Surrogate-model predictions

{"formula": "Fd-3m PrPt2(111) on P-3m1 HfTe2(0001)", "xc": "estimated r2SCAN+rVV10", "work of interfacial separation [J m-2]": 1.3}